Predictions of a model fitted to DFT for materials that may not exist (not calculations).

a-Ge0.2Sb0.1Te0.32S0.38 by ML-r2SCAN with HSE06's shift (remark: a learned potential made the glass; this method failed a lab check) => predicted optical band gap (Tauc) 1.07 eV
monolayer SnS on Rh(111) by ML-r2SCAN+rVV10 with HSE06 band edges (remark: this method failed a lab check) => Ec − EF at the interface 0.78 eV
Bi2Ge4Se7 in R-3m, Mn on Se's site by ML-DD-RSH-CAM (remark: further charges may be stable) => E(+/0) - E_VBM 0.20 eV
Nb3Mo5As3O24 in I-4m2 by ML-r2SCAN+U => bulk modulus B0 118 GPa
amorphous silicon magnesium yttrium oxynitride (Mg/(Si+Mg+Y) = 0.35, Y/(Si+Mg+Y) = 0.08, N/(N+O) = 0.26) by an ML model of a learned potential => volumetric mass density 2.97 g/cm3
Sc(0001) on Ta-terminated Ta2N(0001) by ML-r2SCAN+rVV10 (remark: this method failed a lab check) => work of interfacial separation per unit area 4.02 J m-2
Gd7YGa8O24 in Cm, O vacancy (VO), in the growth limit that most favours this defect by ML-r2SCAN with HSE06 band edges (remark: further charges may be stable) => formation energy with the Fermi level at midgap 1.02 eV
V2Se5 in Ama2 by ML-GW (G0W0@r2SCAN) => predicted band gap 1.18 eV
Ru34SiO2 in P-3m1 by ML-r²SCAN => E_form -0.10 eV per atom
MgNi2RhGa4 in R-3m by ML-r²SCAN => E_form -0.35 eV per atom
Rb2Li2ZrSe4 in C222 by ML-r2SCAN+rVV10, without spin-orbit coupling, averaged at 300 K, over all directions => ⟨mh*⟩ 1.22 m0
a-Zr0.57Hf0.27La0.16O1.92 by ML-r²SCAN (remark: a learned potential made the glass) => static relative permittivity 22.9
copper(II) tungstate in C2/c by ML-r2SCAN+U => predicted band gap 2.13 eV
NbAs(001)/LaAsTe(001) interface by ML-r2SCAN+rVV10 (remark: this method failed a lab check) => interface separation energy 2.36 J m-2
LiGeBS4 in I-4, (100) surface plane, from the bulk band edges by ML-HSE => ionization potential (IP) 7.33 eV
Sc2Zn in C2/m, (001) surface plane by ML-r²SCAN => work function Φ 3.41 eV